compound & space group & functional & result \\
\hline
Ra$_2$SrCu$_{12}$As$_9$ & Amm2 & ML-r2SCAN meta-GGA & Drude plasma frequency 2.75 eV \\
NiGaSn & R-3m & ML-r2SCAN meta-GGA & Drude plasma frequency 6.96 eV \\
Sc$_4$Cu$_3$Hf & P4/mmm & ML-r2SCAN meta-GGA & Drude plasma frequency 3.77 eV \\
Tc$_8$RhGe & Amm2 & ML-r2SCAN meta-GGA & Drude plasma frequency 4.49 eV \\
La4YGaSiPt3 & P4/nmm & ML-r2SCAN meta-GGA & Drude plasma frequency 2.75 eV \\
Mg8CuAs6 & P31m & ML-r2SCAN+D4, from the Fermi surface & ⟨ω$_p$⟩ 2.10 eV \\
P$_4$C$_2$S & R$\bar{3}$m & ML-r2SCAN meta-GGA & Drude plasma frequency 1.98 eV \\
WMnF$_2$ & P4/mmm & ML-r2SCAN meta-GGA & Drude plasma frequency 3.94 eV \\
Au$_3$SnSb$_2$ & I4/mmm & ML-r2SCAN meta-GGA & Drude plasma frequency 8.24 eV \\
NbPS & P-1 & ML-r2SCAN meta-GGA & Drude plasma frequency 2.28 eV \\
NiSiSe$_4$ & P2/m & ML-r2SCAN+rVV10 & Drude plasma frequency 1.98 eV \\
SrMgAuSi$_2$ & I$\bar{4}$m2 & ML-r2SCAN meta-GGA & Drude plasma frequency 4.39 eV \\